Estimates from a network trained on simulations for real and hypothetical materials.

- CuSc3GeSe7 [P63, #173]: ML-r²SCAN hole polaron effective mass 0.87 m_0
- GaBiSr2O5 [Cmc21, #36]: ML-r²SCAN hole polaron effective mass 5.9 m_0
- Ga2ZrMgB2O9 [Cmcm, #63]: ML-r²SCAN hole polaron effective mass 7.9 m_0
- Hg2Cd5Zn3S6O4 [P-1, #2]: ML-r²SCAN+rVV10 and r²SCAN hole polaron effective mass 1.61 m_0
- Rh4As2O9 [P-3c1, #165]: ML-r²SCAN hole polaron effective mass 2.58 m_0
- CdBaS2 [I-42d, #122]: ML-r²SCAN+rVV10 and r²SCAN hole polaron effective mass 1.24 m_0
- Sc4Ag2Sn2Te9 [P21]: ML-r²SCAN+rVV10 and r²SCAN hole polaron effective mass 0.44 m_0
- ZrMgN2 [Pna21, #33]: ML-r²SCAN hole polaron effective mass 2.79 m_0
- GeHf2O6 [P42/mnm, #136]: ML-r²SCAN hole polaron effective mass 3.52 m_0
- Sr2H3Cl [P-3m1, #164]: ML-r²SCAN hole polaron effective mass 0.59 m_0
- In5As2PSe3 [Pmm2]: ML-r²SCAN hole polaron effective mass 0.81 m_0
- Pb12Li3Se2I3O16 [P-1, #2]: ML-r²SCAN+rVV10 and r²SCAN hole polaron effective mass 5.5 m_0
- BeMgK2Se2S [Pmn21, #31]: ML-r²SCAN hole polaron effective mass 3.10 m_0
- Ca3SeO2 [P-3m1, #164]: ML-r²SCAN hole polaron effective mass 1.99 m_0
- Hf2Sc3RbN6 [P-3m1, #164]: ML-r²SCAN hole polaron effective mass 0.94 m_0
- LaCsSe2 [R-3m, #166]: ML-r²SCAN+rVV10 and r²SCAN hole polaron effective mass 1.63 m_0
- MgGeN2 [Pna21, #33]: ML-r²SCAN hole polaron effective mass 2.27 m_0
- TiMnRhSi [F-43m]: ML-r²SCAN hole polaron effective mass 0.44 m_0
- SnCdAg2Se2S2 [C2, #5]: ML-r²SCAN+rVV10 and r²SCAN hole polaron effective mass 0.66 m_0
- MoBe2O4 [Fddd, #70]: ML-r²SCAN hole polaron effective mass 3.61 m_0
- Zn3SeS2 [Cc, #9]: ML-r²SCAN hole polaron effective mass 0.78 m_0
- Ag2InTbSe2S2 [Fmm2]: ML-r²SCAN+rVV10 and r²SCAN hole polaron effective mass 0.66 m_0
- CaI2 [Pnma, #62]: ML-r²SCAN+rVV10 and r²SCAN hole polaron effective mass 2.31 m_0
- In2KRbI4 [P2/m, #10]: ML-r²SCAN+rVV10 and r²SCAN hole polaron effective mass 2.57 m_0